Learned estimates of DFT results for possibly hypothetical materials (not first-principles results)

Task: estimate the ML-HSEsol result for Ca3BiAs3O12 in R-3.
Answer: estimated E_g 4.9 eV

Task: estimate the ML-hybrid DFT (HSE06) result for La2Pd3ZnGe4 in P-43m.
Answer: estimated E_g 0.0 eV

Q: What does ML-hybrid DFT (HSE06) give for Ga4RuS8 (gallium ruthenium sulfide) in C2/m?
A: The estimated E_g is 1.3 eV.

Q: What does ML-DD-r2SCANH with spin-orbit coupling give for BiAlMoO6 (bismuth aluminum molybdenum oxide) in Pna2_1?
A: The estimated E_g is 3.4 eV.

Task: estimate the ML-evGW0 result for ZnSc4Ti(AsO4)6 in Cm.
Answer: estimated E_g 6.2 eV

Q: What does ML-GW (G₀W₀@r2SCAN) give for Lu2TaFeN2O12 in C2/c?
A: The estimated E_g is 4.2 eV.

Task: estimate the ML-hybrid DFT (HSE06) result for C26H18Pb8O6 in P-1.
Answer: estimated E_g 2.4 eV

Q: What does ML-hybrid DFT (HSE06) give for Cs2NaNbSe4 (cesium sodium niobium selenide) in Fddd?
A: The estimated E_g is 2.8 eV.

Task: estimate the ML-G0W0 with spin-orbit coupling result for Ra2TiSnO6 (radium titanium tin oxide) in Fm-3m.
Answer: estimated E_g 4.7 eV

Task: estimate the ML-hybrid DFT (HSE06) result for Ca2MgBAlSiO8 in P21/m.
Answer: estimated E_g 6.7 eV

Q: What does ML-hybrid DFT (HSE06) give for Pr2GdSn3O6 (praseodymium gadolinium tin oxide) in R-3m (remark: 4f levels left out)?
A: The estimated E_g is 0.0 eV.

Task: estimate the ML-hybrid DFT (HSE06) result for CsF2 in C2/c.
Answer: estimated E_g 4.1 eV

Task: estimate the ML-hybrid DFT (HSE06) result for Na5Cu3Ti4O12 (sodium copper titanium oxide) in C2/m.
Answer: estimated E_g 2.9 eV

Task: estimate the ML-hybrid DFT (HSE06) result for Nb2As3Si2 in R3m.
Answer: estimated E_g 0.0 eV

Q: What does ML-hybrid DFT (HSE06) give for Cs2ZnSn in Cmcm?
A: The estimated E_g is 0.8 eV.

Task: estimate the ML model of an optimally tuned hybrid with spin-orbit coupling result for RbKS4 (rubidium potassium sulfide) in P1.
Answer: estimated E_g 3.8 eV